Lu3CuO6 (space group P-1), V_Cu by ML-r2SCAN with HSE06 band edges (remark: further charges may be stable) -> ε(+/0) − Ev 0.79 eV
NbSbO4 (space group Pna2_1), H_i by ML-HSE06 (remark: further charges may be stable) -> ε(+/0) − Ev 3.11 eV
Zn4Se3S (space group P-43m), Al_Zn by ML-r2SCAN with HSE06 band edges (remark: further charges may be stable) -> ε(+/0) − Ev 2.56 eV
Gd2(CN2)3 (space group R-3c), interstitial H by ML-HSE06 (remark: further charges may be stable) -> ε(+/0) − Ev 2.99 eV
InGa3N4 (space group Cm), H_i by ML-r2SCAN with HSE06 band edges (remark: further charges may be stable) -> ε(+/0) − Ev 2.15 eV
Mg2HgSe3 (space group Cc), Tm_Hg by ML-HSE06 (remark: further charges may be stable; 4f levels left out) -> ε(+/0) − Ev 2.20 eV
Li2TlCa4InO8 (space group P4mm), Tl_Li by ML-HSE06 (remark: further charges may be stable) -> ε(+/0) − Ev 1.84 eV
monoclinic InNbO4, B_Nb by ML-r2SCAN with HSE06 band edges (remark: further charges may be stable) -> ε(+/0) − Ev 1.49 eV